# Output of a DFT surrogate for materials that may not exist

Formula & Theory & Remark & Valence band lineup (In$_{0.6875}$Al$_{0.3125}$As$_{0.875}$P$_{0.125}$ measured from In$_{0.9375}$Ga$_{0.0625}$As$_{0.4375}$P$_{0.5625}$) [eV] \\
\hline
In$_{0.6875}$Al$_{0.3125}$As$_{0.875}$P$_{0.125}$/In$_{0.9375}$Ga$_{0.0625}$As$_{0.4375}$P$_{0.5625}$ on a (001) InP substrate & ML-HSE06+SOC & this method failed a lab check & 0.01 \\